ML-r²SCAN predicts that cubic USc6C6 [Pa-3, #205] (300 K) has an isotopically pure lattice thermal conductivity of 8.2 W/(m K).